compound  functional  remark  valence band step from the second layer to the first layer [eV]
PbTiO3/PbZr0.25Ge0.75O3 on PrScO3(001)  an ML model of a dielectric-dependent hybrid+SOC  this method failed a lab check  0.32